## monolayer WS2 on CoSi2(110)
ML-r2SCAN+rVV10 results
unrelaxed work of adhesion: 0.45 J/m^2